# Surrogate-model predictions for possibly hypothetical materials (not simulated directly)

With ML-r²SCAN+rVV10, we obtain for the hexagonal Zr(0001)/rhombohedral KPrTe2(10-14) interface (remark: this method failed a lab check) a W_sep of 1.38 J/m².
With ML-HSE06, we obtain for Co3Zn2MnP6O21 (space group No. 5) an estimated band gap of 3.05 eV.
With ML-r²SCAN+rVV10, we obtain for Ra3SiAs2Pt2S14 (space group R-3m) an estimated band gap of 1.09 eV.
Calculations on crystalline IrNi deposited on amorphous HfO2 with ML-r2SCAN (remark: a learned potential made the glass) yield a work of adhesion Wad for rigid separation of 1.56 J/m².
Calculations on Mg/B-doped Nb2O5 glass (21 cation % Mg and 3 cation % B) with ML-r2SCAN (remark: a learned potential made the glass) yield a zero-frequency dielectric constant of 20.2.
Calculations on amorphous Y73Si27 oxynitride with 29% N with ML-r2SCAN (remark: a learned potential made the glass) yield an energy of formation of -2.92 eV per atom.
Calculations on amorphous Y0.8Zr0.2O1.6 on SiGe3 with ML-r²SCAN with hybrid band edges (remark: a learned potential made the glass; this method failed a lab check) yield a conduction band offset of Y0.8Zr0.2O1.6 with respect to SiGe3 of 2.23 eV.
With ML-r2SCAN, we obtain for the Pt–P antisite pair in Au5Pt4P (space group No. 12) (charge: 0) an energy cost of swapping two nearby atoms of 1.33 eV.
With ML-r2SCAN, we obtain for fcc cobalt(331) surface an energy of adsorption of H2O (r²SCAN meta-GGA) of -0.53 eV.
Calculations on SnTa3Te6 (space group No. 1) with ML-HSE06 yield an estimated band gap of 0.00 eV.
With ML-r²SCAN+rVV10 with HSE06 band edges, we obtain for Cmcm KCuO2(010) on Fm-3m K2O(111) a valence band offset of KCuO2 with respect to K2O of -1.64 eV.
Calculations on ordered ZnAgAs0.5P1.5 (space group No. 5) (at 300 K) with ML-r²SCAN+rVV10 yield a kL (no isotope scattering) of 1.46 W/m-K.